Neural-network predictions (not first-principles results):

When Bi₂PbO₄ (#80) is calculated with ML-DFT-HSE06, the high-frequency dielectric constant ε∞ is 5.32.
We ran ML-r2SCANh on Au₇Ir₃Sn₂Ba₂S₂₀ (#10) and found that its high-frequency dielectric constant ε∞ is 8.3.
When Rb₂WO₆Te (#215) is calculated with ML-DFT-r2SCAN, the high-frequency dielectric constant ε∞ is 3.39.
We ran ML-DFT-r2SCAN on Ag₂Ga₃In₄Ba₂O₁₁ (#5) and found that its high-frequency dielectric constant ε∞ is 5.28.